Machine-learning estimates, not calculations

At the ML-HSE06 level, Mn on Ge's site next to interstitial H in quartz-type GeO2 shows a complex binding energy for total charge 0 of 1.59 eV.
According to surrogate HSE06, the N_i defect and the P_O substitutional defect side by side in tetragonal SrTiO3 (remark: shallow levels aren't counted) has a (+2/0) level measured from the valence band maximum of 2.13 eV.
At the ML-predicted HSE06 level, the S_N-Be_i complex in cubic BN (remark: shallow levels aren't counted) shows a location of ε(+1/-1) above the valence band edge of 5.72 eV.
At the surrogate HSE06 level, the In_Hf-Te_O pair in monoclinic HfO2 shows a binding energy (positive if they attract) (In_Hf(-1) + Te_O(-1) → In_Hf–Te_O(-2)) of 0.6 eV.
According to ML-predicted HSE06, substitutional F on the O sublattice paired with S replacing an O atom in α-Al2O3 has a E_B (neutral) of 0.54 eV.
At the ML-predicted HSE06 level, interstitial Cl next to interstitial Cu in germanium (remark: shallow levels aren't counted) shows a transition level above valence band (+1/0) of 0.55 eV.
According to estimated HSE06, a complex of tantalum in place of one zinc atom and interstitial lithium in sphalerite ZnTe (remark: shallow levels aren't counted) has a (+2/+1) level measured from the valence band maximum of 1.3 eV.
According to ML-HSE06, a single Ta atom replacing In as a nearest neighbour of one Mo atom in place of a host In atom in bixbyite In2O3 has a binding energy (positive if they attract) (Fermi level at mid-gap) of -1.54 eV.